Machine-learning estimates, not calculations

Compound & Functional & Remark & Separation work [J/m²] \\
\hline
HfSiO4(100) [I4_1/amd]/PbSe(110) [Fm-3m] interface & ML-estimated r2SCAN+rVV10 & - & 0.9 \\
Re(10-10) [P6_3/mmc]/CdSnAs2(110) [I-42d] interface & ML-estimated r2SCAN+rVV10 & this method failed a lab check: work of separation & 2.67 \\